Surrogate-model predictions

When a sodium atom at an interstitial site beside carbon on the silicon site in 3C-SiC is calculated with ML-estimated HSE06, the binding energy in the neutral charge state is 0.32 eV. When the F_O-N_i pair in Hf0.5Zr0.5O2 in hafnia's polar orthorhombic form, with Hf and Zr in alternate (001) planes is calculated with estimated HSE06, the binding energy (positive if they attract) (F_O(-1) + N_i(-1) → F_O–N_i(-2)) is 0.95 eV. When Fe on Al's site next to W on Al's site in α-Al2O3 is calculated with surrogate HSE06, the complex binding energy for total charge 0 is 0.86 eV. We ran estimated HSE06 on the 1NN complex of the Pd_Si substitutional defect with the Na_i defect in c-Si and found that its binding energy (positive if they attract) (Fermi level at the conduction band's bottom) is 0.78 eV.